According to ML-r2SCAN+rVV10 with HSE06 band edges, Mg on In's site in AgZn2InTe4 in I-42m (in the growth that favours it most) (remark: further charges may be stable) has a formation energy for E$_{F}$ in the middle of the band gap of 0.10 eV.